Neural-network predictions for possibly hypothetical materials

CaAl4O7 (C2/c), Ca migration by the interstitial mechanism, charge: 2, path: the easiest by ML-HSE06 on a learned potential's paths -> migration barrier 1.11 eV